Machine-learning estimates, not calculations

CsCl-type ErMg(110) grown on monoclinic SrAl4O7(001) by surrogate r2SCAN+rVV10 (remark: this method failed a lab check: work of separation) -> interfacial work of separation 2.03 J m⁻²
orthorhombic Pd3Te2(010) grown on tetragonal Sn(100) by surrogate r2SCAN+rVV10 -> interfacial work of separation 1.72 J m⁻²
inverse perovskite Ti3InN(110) grown on cubic MgRh2O4(110) by surrogate r2SCAN+rVV10 (remark: this method failed a lab check: work of separation) -> interfacial work of separation 5.55 J m⁻²
Pm-3m HoMg(100) on Fm-3m Pd(111) by surrogate r2SCAN+rVV10 -> interfacial work of separation 4.3 J m⁻²
L12 PaIr3(110) grown on body-centered cubic Nb(100) by surrogate r2SCAN+rVV10 -> interfacial work of separation 5.39 J m⁻²
hexagonal Ru(0001) grown on body-centered cubic Ta(111) by surrogate r2SCAN+rVV10 -> interfacial work of separation 5.07 J m⁻²
scheelite-type CaZnF4(101) grown on trigonal La2O2S(01-11) by surrogate r2SCAN+rVV10 -> interfacial work of separation 0.95 J m⁻²
hexagonal La(0001) grown on trigonal Tm2O2S(0001) by surrogate r2SCAN+rVV10 (remark: this method failed a lab check: work of separation) -> interfacial work of separation 2.15 J m⁻²
hexagonal YSi2(11-20) grown on monoclinic TaSe3(10-1) by surrogate r2SCAN+rVV10 -> interfacial work of separation 0.52 J m⁻²
Fd-3m NdPt2(111) on P3221 SiO2(10-10) by surrogate r2SCAN+rVV10 (remark: this method failed a lab check: work of separation) -> interfacial work of separation 3.42 J m⁻²
rhombohedral Bi3Se4(0001) grown on cubic Laves phase LuIr2(100) by surrogate r2SCAN+rVV10 -> interfacial work of separation 2.18 J m⁻²
Im-3m Mo(100) on P-6m2 WN(10-12) by surrogate r2SCAN+rVV10 -> interfacial work of separation 4.9 J m⁻²